Surrogate-model predictions

compound, space group, system, functional, result
WS2, P63/mmc, "Bi migration by the interstitial mechanism, bulk 2H, charge -1", ML-estimated r2SCAN, diffusion barrier 1.26 eV
HfO2, -, "N(i), q = +3, monoclinic", surrogate r2SCAN, migration energy 1.93 eV
β-Ga2O3, -, interstitial B atoms carrying total charge +1, ML-estimated r2SCAN, diffusion barrier 1.19 eV
BeO, P63mc, "C(i), q = 0, wurtzite", surrogate HSE06, migration barrier 1.62 eV
TiO2, P42/mnm, "interstitial Mn in charge state +3, rutile", surrogate r2SCAN, migration enthalpy 1.13 eV
Ge, -, "diffusing Ba interstitials with charge +2, diamond-cubic", ML-predicted r2SCAN, long-range migration barrier 1.41 eV
ZnO, P63mc, "B interstitial carrying total charge +1, wurtzite", ML-estimated HSE06, rate-limiting migration barrier 1.14 eV
Si2N2O, -, "Mo on interstitial sites [0], orthorhombic", ML-estimated r2SCAN, migration energy 0.66 eV
Cu2O, Pn-3m, "Re_int^+2, cuprite", ML-HSE06, migration barrier 1.21 eV
rutile GeO2, -, interstitially diffusing Sr in the +2 charge state, estimated HSE06, hopping barrier for long-range diffusion 0.75 eV
AlAs, -, "Ge atom at an interstitial site in charge state -2, zinc-blende", ML-estimated HSE06, activation energy for migration 1.25 eV
GaAs, -, "interstitial Fe, q = 0, zinc-blende", surrogate HSE06, migration barrier 0.53 eV
zinc-blende BAs, -, "Ti(i), q = +2", ML-estimated HSE06, rate-limiting migration barrier 2.53 eV
ZnTe, F-43m, "diffusing Mo interstitials carrying total charge +2, zinc-blende", ML-r2SCAN, diffusion barrier 0.76 eV
Al2O3, C2/m, "Si hopping via vacancies, θ-phase, on O's site, paired with a vacancy of O, charge +2", surrogate HSE06, rate-limiting migration barrier 3.06 eV
ZnSe, -, "Co atom at an interstitial site in charge state +1, zinc-blende", ML-predicted r2SCAN, kinetic barrier to long-range diffusion 0.44 eV
SnO2, P42/mnm, "-6 state of Ba_Sn bound to a nearest-neighbour Sn vacancy, rutile", estimated r2SCAN, rate-limiting migration barrier 2.9 eV
orthorhombic NiSi, -, H_Ni-V_Ni pair, ML-r2SCAN, diffusion barrier 1.62 eV
LiTaO3, R3c, "migration of interstitial W, rhombohedral, charge +2", ML-r2SCAN, kinetic barrier to long-range diffusion 1.96 eV
ZrO2, P21/c, "Se migration by the interstitial mechanism, monoclinic, charge +6", ML-predicted r2SCAN, energy barrier for diffusion (excluding formation) 2.53 eV
Y3Al5O12, -, "+1 state of the interstitial Ni atom, garnet", surrogate r2SCAN, activation energy for migration 0.5 eV
CdTe, F-43m, "Ta hopping via vacancies, zinc-blende, on Cd's site, paired with a vacancy of Cd, charge +1", ML-r2SCAN, long-range migration barrier 1.52 eV
La2O3, -, "+3 state of the interstitial P atom, hexagonal", surrogate HSE06, migration enthalpy 1.64 eV
MgO, Fm-3m, "Nb_Mg–V_Mg complex [+1], rock-salt", ML-predicted r2SCAN, migration barrier 3.54 eV